# Properties predicted by machine learning for known or invented materials

Crystal  Space group  Case  Method  Surface energy [J/m²]
orthorhombic Ba₆AgAu₅  Immm, orthorhombic  (015) face  ML-r2SCAN  0.47
triclinic ScAlGa₂B₂O₉  P1̄, triclinic  (110) face  ML-r2SCAN  0.97
K4CuAlTe4  I222  (130) surface  ML-r2SCAN  0.20
orthorhombic SrYCr₂O₈  F222, orthorhombic  (100) face  ML-r2SCAN  0.49